Estimated by a model fitted to DFT

Formula  Method  Remark  Work of separation [J/m2]
oP10-CrB4 (100)/hexagonal BeO (10-10) interface  ML-predicted r²SCAN+rVV10  this method failed a lab check: work of separation  1.71
Pnma MgB4(001) on P2/c GdTaO4(010)  ML-predicted r²SCAN+rVV10  -  1.56
cubic Co2MnGa (110)/hexagonal ZrB2 (0001) interface  ML-predicted r²SCAN+rVV10  -  4.81
H-phase Ti2AlN (0001)/hexagonal AlN (0001)A interface  ML-predicted r²SCAN+rVV10  this method failed a lab check: work of separation  4.96
B1 NaH (100)/tetragonal BPO4 (100) interface  ML-predicted r²SCAN+rVV10  -  0.55
cubic BaF2 (110)/cubic TiNiSn (110) interface  ML-predicted r²SCAN+rVV10  -  1.06
tetragonal TiGa3 (001)/hexagonal GaN (10-10) interface  ML-predicted r²SCAN+rVV10  this method failed a lab check: work of separation  2.08
CoAl (110)/scheelite-structured HfGeO4 (112) interface  ML-predicted r²SCAN+rVV10  this method failed a lab check: a work of adhesion's change between two substrates  2.21
Fddd TiGe2(111) on Pnma Sr2Ge(100)  ML-predicted r²SCAN+rVV10  this method failed a lab check: work of separation  1.31
La (001)/ZrO2 (101) (tetragonal zirconia type) interface  ML-predicted r²SCAN+rVV10  this method failed a lab check: a work of adhesion's change between two substrates  1.42
hexagonal Be (0001)/cubic TlBr (110) interface  ML-predicted r²SCAN+rVV10  this method failed a lab check: work of separation  0.45
CuAu-type NbIr (101)/cubic Sr3SnO (110) interface  ML-predicted r²SCAN+rVV10  -  1.43
tetragonal ZrSiSe (001)/monoclinic Sb2AsS2 (20-1) interface  ML-predicted r²SCAN+rVV10  this method failed a lab check: work of separation  0.34
hexagonal NbSe2 (0001)/hexagonal CaIn2P2 (0001) interface  ML-predicted r²SCAN+rVV10  this method failed a lab check: work of separation  1.29
Fm-3m TaN(100) on P42/nmc ZrO2(001)  ML-predicted r²SCAN+rVV10  this method failed a lab check: work of separation  2.22
hexagonal YCu5 (0001)/β-Co (111) interface  ML-predicted r²SCAN+rVV10  -  3.68